Estimated by a model fitted to DFT

{"formula": "monoclinic TaON(111) on top of M'-GdTaO4(11-1)", "xc": "ML-estimated r2SCAN+rVV10", "work of separation [J/m²]": 2.37}
{"formula": "Im-3m Li(100) on Pnma Ca2Sn(100)", "xc": "ML-estimated r2SCAN+rVV10", "remark": "this method failed a lab check: work of separation", "work of separation [J/m²]": 0.97}
{"formula": "I4/mmm In(001) on P4/mbm KAlF4(001)", "xc": "ML-estimated r2SCAN+rVV10", "remark": "this method failed a lab check: work of separation", "work of separation [J/m²]": 0.16}
{"formula": "rhombohedral Ti5Al2C3(0001) on top of C15 YRh2(110)", "xc": "ML-estimated r2SCAN+rVV10", "work of separation [J/m²]": 4.39}
{"formula": "bcc Li(100) on top of fcc Cu(100)", "xc": "ML-estimated r2SCAN+rVV10", "work of separation [J/m²]": 2.09}
{"formula": "La(111)/Nb2O5(110)", "xc": "ML-estimated r2SCAN+rVV10", "remark": "this method failed a lab check: a work of adhesion's change between two substrates", "work of separation [J/m²]": 2.88}
{"formula": "P4/mmm NbRu(101) on Pm-3m BaMoO3(100)", "xc": "ML-estimated r2SCAN+rVV10", "work of separation [J/m²]": 3.07}
{"formula": "orthorhombic BaPd(111) on top of γ-Sr2GeSe4(100)", "xc": "ML-estimated r2SCAN+rVV10", "remark": "this method failed a lab check: work of separation", "work of separation [J/m²]": 1.13}
{"formula": "cubic NaCl(100) on top of tetragonal ZnGa2Se4(100)", "xc": "ML-estimated r2SCAN+rVV10", "work of separation [J/m²]": 0.16}
{"formula": "I4/m Ba2CaWO6(101) on R-3 CrCl3(0001)", "xc": "ML-estimated r2SCAN+rVV10", "work of separation [J/m²]": 0.38}
{"formula": "Pnnm Pd2B(101) on I4/mmm TiH2(101)", "xc": "ML-estimated r2SCAN+rVV10", "work of separation [J/m²]": 2.37}
{"formula": "rock-salt ErAs(100) on top of cubic K2SiF6(111)", "xc": "ML-estimated r2SCAN+rVV10", "remark": "this method failed a lab check: work of separation", "work of separation [J/m²]": 0.43}
{"formula": "Fm-3m Cu(100) on Pm-3m RuAl(110)", "xc": "ML-estimated r2SCAN+rVV10", "work of separation [J/m²]": 3.99}
{"formula": "B2 HoRh(100) on top of tetragonal Nb4N5(001)", "xc": "ML-estimated r2SCAN+rVV10", "work of separation [J/m²]": 3.15}
{"formula": "Fd-3m ZrMo2(111) on P-3m1 Ge2As2Te5(0001)", "xc": "ML-estimated r2SCAN+rVV10", "remark": "this method failed a lab check: work of separation", "work of separation [J/m²]": 2.79}
{"formula": "orthorhombic NiSi(001) on top of cubic ZnSe(110)", "xc": "ML-estimated r2SCAN+rVV10", "remark": "this method failed a lab check: work of separation", "work of separation [J/m²]": 1}
{"formula": "R-3m Sb(0001) on P-6m2 TaN(10-11)", "xc": "ML-estimated r2SCAN+rVV10", "work of separation [J/m²]": 2.63}
{"formula": "Pm-3m ThRh3(100) on R-3m MoB2(10-11)", "xc": "ML-estimated r2SCAN+rVV10", "work of separation [J/m²]": 5.45}
{"formula": "rhombohedral NiS(11-20) on top of monoclinic SrGeO3(11-1)", "xc": "ML-estimated r2SCAN+rVV10", "remark": "this method failed a lab check: work of separation", "work of separation [J/m²]": 0.51}
{"formula": "orthorhombic YSi(111) on top of fluorite CaF2(110)", "xc": "ML-estimated r2SCAN+rVV10", "remark": "this method failed a lab check: work of separation", "work of separation [J/m²]": 0.79}
{"formula": "Pm-3m NdHg(100) on Pm-3m Pd3Sn(100)", "xc": "ML-estimated r2SCAN+rVV10", "work of separation [J/m²]": 3.6}
{"formula": "Im-3m Na(110) on R-3m RbTmS2(0001)", "xc": "ML-estimated r2SCAN+rVV10", "remark": "this method failed a lab check: work of separation", "work of separation [J/m²]": 0.21}
{"formula": "orthorhombic LaCrO3(100) on top of orthorhombic AlGaN2(100) [wurtzite (11-20)]", "xc": "ML-estimated r2SCAN+rVV10", "work of separation [J/m²]": 2.79}
{"formula": "P-3m1 Sc2C(0001) on I4/mcm CoSn2(110)", "xc": "ML-estimated r2SCAN+rVV10", "work of separation [J/m²]": 2.48}